AlSbAs2 (space group Pnma), (100)-oriented surface, from the bulk band edges / ML-r2SCAN+rVV10 / EA 4.07 eV
SrRuF6 (space group P-1), (010)-oriented surface, from the bulk band edges / ML-DFT (r2SCAN) / EA 6.43 eV
BaNiSb (space group F-43m), (110) surface, from the bulk band edges / ML-DFT (r2SCAN) / EA 2.54 eV
BaAsO3F (space group P2_1/c), (110)-oriented surface, from the bulk band edges / ML-DFT (r2SCAN) / EA 2.50 eV
Mn2Ni3Pb5Cl12F18 (space group P-43m), (110)-oriented surface, from the bulk band edges / ML-hybrid DFT (HSE06) / EA 5.41 eV
BiScTe3 (space group P2_1/m), (10-2)-oriented surface, from the bulk band edges / ML-r2SCAN+rVV10 / EA 4.42 eV
Ti(CeSe3)2 (space group P21/c), (001) surface, from the bulk band edges / ML-DFT (r2SCAN) / EA 5.26 eV
ordered Sc2Se0.5Te2.5 (space group C2/m), (100)-oriented surface, from the bulk band edges / ML-DFT (r2SCAN) / EA 5.15 eV
Co(BiO)2(SO4)2 (space group P2_1/c), (010)-oriented surface, from the bulk band edges / ML-hybrid DFT (HSE06) / EA 3.10 eV
AgGaOS (space group Cc), (110) surface, from the bulk band edges / ML-r2SCAN+rVV10 / EA 4.82 eV
Ca2ThS4 (space group Pbam), (010) surface, from the bulk band edges / ML-DFT (r2SCAN) / EA 3.03 eV
BiInF6 (space group Fm-3m), (110)-oriented surface, from the bulk band edges / ML-r2SCAN+U / EA 3.87 eV